Zn(10-10)/PbI2 monolayer
functional: ML-r²SCAN+rVV10 with HSE06 band edges
remark: this method failed a lab check
φBn: 0.0 eV

MgNbIrZn (F-43m), (110) surface
functional: ML-r²SCAN
surface energy per unit area: 1.9 J/m²

amorphous Cu54P31Y15 oxide
functional: ML-r²SCAN+rVV10
remark: a learned potential made the glass
E_form: -2.3 eV/atom

interface of Ga0.6875Al0.3125P with GaSb0.25P0.75, (110) orientation, at the in-plane lattice constant of InP
functional: ML-HSE06 with spin–orbit coupling
remark: this method failed a lab check
barrier height for holes going from Al0.3125Ga0.6875P to GaP0.75Sb0.25: -0.5 eV